Estimates from a network trained on simulations for known or invented materials (not first-principles results).

| crystal | space group | theory | result |
|---|---|---|---|
| La3AlNi4 | Pmm2, orthorhombic | ML-r2SCAN | transverse sound speed 1.54 km/s |
| MnC6N2H4Br2 | P21, monoclinic | ML-r2SCAN+rVV10 and HSE06 | highest polar longitudinal frequency 3342 cm-1 |